Surrogate-model predictions

monoclinic HfO2 [P2_1/c, No. 14], N_O–Se_O pair; surrogate DFT-HSE06 (remark: shallow levels aren't counted); charge-state transition level (3+/+) referenced to the VBM 1.76 eV
alpha-Al2O3 [R-3c, No. 167], Te_O–Zr_Al pair; estimated DFT-HSE06; Eb (positive if bound) for Te_O^3+ + Zr_Al^+ ⇌ (Te_O–Zr_Al)^4+ -0.57 eV